Values estimated by a neural network for real and hypothetical materials (not calculations):

Within ML-r2SCAN+rVV10, a neutral Zn vacancy in Zn2HgSiTe4 (I-42m) (Zn-rich) is found to have an E_f of 1.3 eV.

Within ML-r2SCAN+U, a neutral nickel vacancy defect (Vac_Ni) in Sr3Ni2O6 (R-3c) (at the Ni-rich extreme) is found to have an E_f of 4.4 eV.

Within ML-r2SCAN meta-GGA, a neutral sodium vacancy defect (Vac_Na) in K2Na3CoSiB3 (P-31m) (at the Na-rich extreme) is found to have an E_f of 0.7 eV.

A neutral In vacancy in Sr2ScInB10P2S7 (R-3m) (In-rich) was studied in ML-r2SCAN meta-GGA, where its E_f equals 0.6 eV.

A neutral Ni vacancy in Ni2Pd4GaSi5 (P21) (Ni-rich) was studied in ML-r2SCAN meta-GGA, where its E_f equals 1.8 eV.

Within ML-r2SCAN meta-GGA, a neutral palladium vacancy defect (Vac_Pd) in Pd5AuP (P4/mmm) (at the Pd-rich extreme) is found to have an E_f of 1.0 eV.

Within ML-r2SCAN meta-GGA, a neutral silicon vacancy defect (Vac_Si) in BaSr2Zn2SiO7 (P6_3) (at the Si-rich extreme) is found to have an E_f of 12.7 eV.

A neutral silicon vacancy defect (Vac_Si) in ErCoSi (Pnma) (at the Si-rich extreme) was studied in ML-DFT (PBEsol), where its E_f equals 3.6 eV.

A neutral cadmium vacancy defect (Vac_Cd) in ordered Mg0.8Cd0.2Te (I-4m2) (at the Cd-rich extreme) was studied in ML-r2SCAN+rVV10, where its E_f equals 3.3 eV.

A neutral vanadium vacancy defect (Va_V) in KAgV2Te2O12 (P-3) (at the V-rich extreme) was studied in ML-r2SCAN meta-GGA, where its E_f equals 11.3 eV.

A neutral beryllium vacancy defect (Vac_Be) in BeS (Pnma) (at the Be-rich extreme) was studied in ML-r2SCAN+rVV10, where its E_f equals 4.2 eV.

A neutral oxygen vacancy defect (Vac_O) in Li4Sm5B3O16 (P2) (at the O-rich extreme) was studied in ML-r2SCAN+U, where its E_f equals 0.3 eV.

A neutral sulfur vacancy defect (Vac_S) in Rb2Th2S5 (Cmce) (at the S-rich extreme) was studied in ML-r2SCAN+rVV10, where its E_f equals 3.9 eV.

A neutral gold vacancy defect (Vac_Au) in PrAu2In (Fm-3m) (at the Au-rich extreme) was studied in ML-r2SCAN meta-GGA, where its E_f equals 0.7 eV.

A neutral oxygen vacancy defect (Vac_O) in Pb2PdO4 (Pbam) (at the O-rich extreme) was studied in ML-r2SCAN+rVV10, where its E_f equals 1.9 eV.

A neutral Hf vacancy in Ba5Hf3Al8 (R-3m) (Hf-rich) was studied in ML-r2SCAN meta-GGA, where its E_f equals 1.7 eV.